Crystal	Space group	Case	Functional	Result
monoclinic Al4SnSe7	Pc	-	ML-DFT-r2SCAN	direction-averaged phonon thermal conductivity of the isotopically pure crystal at 300 K from the Boltzmann transport equation with r2SCAN 1.21 W m⁻¹ K⁻¹
rhombohedral Ca3Nd4O9	R3	at 300 K	ML-DFT-r2SCAN	lattice thermal conductivity κ_pure of isotopically pure material 1.87 W m⁻¹ K⁻¹
orthorhombic FeGa2TeO8	Cmmm	at 300 K	ML-r2SCAN+U	lattice thermal conductivity κ_pure of isotopically pure material 18.2 W m⁻¹ K⁻¹
cubic Ag3Sn2Ge3P6	I-43m	at 300 K	ML-DFT-r2SCAN	lattice thermal conductivity κ_pure of isotopically pure material 1.04 W m⁻¹ K⁻¹
tetragonal MgMnPF	P4/nmm	at 300 K	ML-DFT-r2SCAN	lattice thermal conductivity κ_pure of isotopically pure material 6.3 W m⁻¹ K⁻¹
tetragonal Zn3Ge2P4Te	I-4m2	temperature: 300	ML-r2SCAN+rVV10	direction-averaged phonon thermal conductivity of the isotopically pure crystal at 300 K from the Boltzmann transport equation with r2SCAN 22.3 W m⁻¹ K⁻¹
Cu2ZnSnS4	P-42m	at 300 K	ML-DFT-r2SCAN	lattice thermal conductivity κ_pure of isotopically pure material 10.5 W m⁻¹ K⁻¹
tetragonal Ac2MnTe2SeS	P4/mmm	at 300 K	ML-r2SCAN+rVV10	lattice thermal conductivity κ_pure of isotopically pure material 1.86 W m⁻¹ K⁻¹
orthorhombic Zn2HgS2	Imm2	temperature: 300	ML-DFT-r2SCAN	direction-averaged phonon thermal conductivity of the isotopically pure crystal at 300 K from the Boltzmann transport equation with r2SCAN 1.87 W m⁻¹ K⁻¹
Rb2MgO2	Ibam	at 300 K	ML-DFT-r2SCAN	lattice thermal conductivity κ_pure of isotopically pure material 2.14 W m⁻¹ K⁻¹
monoclinic NaLiRuO3	P2	at 300 K	ML-DFT-r2SCAN	lattice thermal conductivity κ_pure of isotopically pure material 6.8 W m⁻¹ K⁻¹
monoclinic La10H18C20Se2S4O3	P2/c	at 300 K	ML-DFT-r2SCAN	lattice thermal conductivity κ_pure of isotopically pure material 2.62 W m⁻¹ K⁻¹
tetragonal Ag2MgSnSe4	I-42m	temperature: 300	ML-DFT-r2SCAN	direction-averaged phonon thermal conductivity of the isotopically pure crystal at 300 K from the Boltzmann transport equation with r2SCAN 0.72 W m⁻¹ K⁻¹
ZrGaO2Cl	Cmcm	at 300 K	ML-DFT-r2SCAN	lattice thermal conductivity κ_pure of isotopically pure material 6.0 W m⁻¹ K⁻¹
AlF3	P6322	at 300 K	ML-DFT-r2SCAN	lattice thermal conductivity κ_pure of isotopically pure material 19.7 W m⁻¹ K⁻¹
triclinic Zr6UWN12	P-1	-	ML-DFT-r2SCAN	direction-averaged phonon thermal conductivity of the isotopically pure crystal at 300 K from the Boltzmann transport equation with r2SCAN 6.2 W m⁻¹ K⁻¹
Li3AlS2	P-3m1	-	ML-DFT-r2SCAN	direction-averaged phonon thermal conductivity of the isotopically pure crystal at 300 K from the Boltzmann transport equation with r2SCAN 3.09 W m⁻¹ K⁻¹
cubic TiIrBi	F-43m	at 300 K	ML-DFT-r2SCAN	lattice thermal conductivity κ_pure of isotopically pure material 14.0 W m⁻¹ K⁻¹
triclinic K2ZrTeS2	P1	-	ML-r2SCAN+rVV10	direction-averaged phonon thermal conductivity of the isotopically pure crystal at 300 K from the Boltzmann transport equation with r2SCAN 0.75 W m⁻¹ K⁻¹
Ba7Te10	R32	-	ML-DFT-r2SCAN	direction-averaged phonon thermal conductivity of the isotopically pure crystal at 300 K from the Boltzmann transport equation with r2SCAN 0.53 W m⁻¹ K⁻¹
monoclinic Mg2CrNb2O8	P2_1/c	at 300 K	ML-r2SCAN+U	lattice thermal conductivity κ_pure of isotopically pure material 4.3 W m⁻¹ K⁻¹
tetragonal sodium neodymium tungstate	I-4	at 300 K	ML-DFT-r2SCAN	lattice thermal conductivity κ_pure of isotopically pure material 2.32 W m⁻¹ K⁻¹
Ga2GeO5	P2/m	temperature: 300	ML-DFT-r2SCAN	direction-averaged phonon thermal conductivity of the isotopically pure crystal at 300 K from the Boltzmann transport equation with r2SCAN 12.9 W m⁻¹ K⁻¹
rhombohedral MgZnBeS3	R3m	at 300 K	ML-r2SCAN+rVV10	lattice thermal conductivity κ_pure of isotopically pure material 17.8 W m⁻¹ K⁻¹
orthorhombic LaGaOS2	Pbcm	at 300 K	ML-DFT-r2SCAN	lattice thermal conductivity κ_pure of isotopically pure material 2.74 W m⁻¹ K⁻¹
cubic Mg2AlNbO6	Fm-3m	temperature: 300	ML-DFT-r2SCAN	direction-averaged phonon thermal conductivity of the isotopically pure crystal at 300 K from the Boltzmann transport equation with r2SCAN 6.0 W m⁻¹ K⁻¹
orthorhombic BaMgSe2O7	Ama2	at 300 K	ML-DFT-r2SCAN	lattice thermal conductivity κ_pure of isotopically pure material 2.00 W m⁻¹ K⁻¹
monoclinic Sr2GeTe2S2	P2_1/m	at 300 K	ML-r2SCAN+rVV10	lattice thermal conductivity κ_pure of isotopically pure material 0.92 W m⁻¹ K⁻¹
BaSrB12O8N8	C2	temperature: 300	ML-DFT-r2SCAN	direction-averaged phonon thermal conductivity of the isotopically pure crystal at 300 K from the Boltzmann transport equation with r2SCAN 9.6 W m⁻¹ K⁻¹
rhombohedral Mn3Ni2Sb6Pd8O23	R-3m	at 300 K	ML-r2SCAN+U	lattice thermal conductivity κ_pure of isotopically pure material 6.7 W m⁻¹ K⁻¹
TlCu2NbS4	Ama2	-	ML-DFT-r2SCAN	direction-averaged phonon thermal conductivity of the isotopically pure crystal at 300 K from the Boltzmann transport equation with r2SCAN 0.50 W m⁻¹ K⁻¹
Ag5CrF8	P21/c	at 300 K	ML-DFT-r2SCAN	lattice thermal conductivity κ_pure of isotopically pure material 0.64 W m⁻¹ K⁻¹